Surrogate-model predictions

R-3m RbSmSe2(10-14) on R-3c TeO3(0001)
functional: ML-predicted r²SCAN+rVV10
work of separation: 2 J/m²

Cmcm Zr₃AlN(010)/P6₃/mmc Ti₃Al(202̄1) junction
functional: ML-predicted r²SCAN+rVV10
work of separation: 3.7 J/m²

P63mc GaN(10-10) on Fm-3m SnTe(100)
functional: ML-predicted r²SCAN+rVV10
work of separation: 0.9 J/m²

I4₁/amd Mo₂N(001)/Fm3̄m Co(100) junction
functional: ML-predicted r²SCAN+rVV10
work of separation: 3.7 J/m²

I4/mcm Ba₃TiS₅(001)/Im3̄ IrP₃(100) junction
functional: ML-predicted r²SCAN+rVV10
work of separation: 1.2 J/m²

P6/mmm NdGa2(10-11) on Fm-3m SrF2(110)
functional: ML-predicted r²SCAN+rVV10
remark: this method failed a lab check: work of separation
work of separation: 0.8 J/m²

Ibam SiSe₂(010)/I4̄2d AgGaS₂(101) junction
functional: ML-predicted r²SCAN+rVV10
work of separation: 0.3 J/m²

Pm3̄m NbO(100)/P6₃mc KSnAs(101̄0) junction
functional: ML-predicted r²SCAN+rVV10
remark: this method failed a lab check: work of separation
work of separation: 1.9 J/m²

Pm-3m NbRh3(110) on Pm-3m ScRh3(100)
functional: ML-predicted r²SCAN+rVV10
work of separation: 5.2 J/m²

Fd-3m ZrMo2(110) on P63/mmc Nb2AlC(0001)
functional: ML-predicted r²SCAN+rVV10
work of separation: 4.5 J/m²

Co2Si-structured Ni₂Si(100) with an Y(0001) overlayer
functional: ML-predicted r²SCAN+rVV10
remark: this method has passed no lab check, and failed one on pairs that react
work of separation: 3.6 J/m²

P6/mmm YB₂(101̄0)/Pm3̄n V₃Ge(111) junction
functional: ML-predicted r²SCAN+rVV10
work of separation: 6 J/m²

Fm-3m BaS(100) on C2/c BiVO4(010)
functional: ML-predicted r²SCAN+rVV10
work of separation: 0.6 J/m²

Fm-3m Pd(110) on Im-3m W(110)
functional: ML-predicted r²SCAN+rVV10
work of separation: 5.2 J/m²

Fm3̄m CrN(100)/Fm3̄m KH(110) junction
functional: ML-predicted r²SCAN+rVV10
work of separation: 0.8 J/m²

Pm3̄n Mo₃Si(100)/R3̄ La₄Ti₃O₁₂(101̄4) junction
functional: ML-predicted r²SCAN+rVV10
remark: this method failed a lab check: work of separation
work of separation: 1.5 J/m²

Fd3̄m HfMo₂(110)/Fm3̄m Rh(110) junction
functional: ML-predicted r²SCAN+rVV10
work of separation: 6.3 J/m²

C2/m Ni₃Sn₄(001)/Pm3̄m TbMg(100) junction
functional: ML-predicted r²SCAN+rVV10
work of separation: 2.8 J/m²

Fm-3m ScSb(100) on Fd-3m NdPt2(100)
functional: ML-predicted r²SCAN+rVV10
work of separation: 2 J/m²

P6₃/mmc VP(101̄0)/Pmmn RuB₂(100) junction
functional: ML-predicted r²SCAN+rVV10
work of separation: 2.7 J/m²

P4₂/mnm RuO₂(100)/R3̄m TlSbTe₂(101̄4) junction
functional: ML-predicted r²SCAN+rVV10
remark: this method failed a lab check: work of separation
work of separation: 1 J/m²

I4/mcm Zr₂Ni(101)/R3̄m B₆As(101̄1) junction
functional: ML-predicted r²SCAN+rVV10
remark: this method failed a lab check: work of separation
work of separation: 5.5 J/m²

I4/mmm In(101) on Pm-3m YPt3(111)
functional: ML-predicted r²SCAN+rVV10
work of separation: 2.5 J/m²

Pnnm CuSe₂(010)/R3̄ CaSnF₆(112̄0) junction
functional: ML-predicted r²SCAN+rVV10
remark: this method failed a lab check: work of separation
work of separation: 0.3 J/m²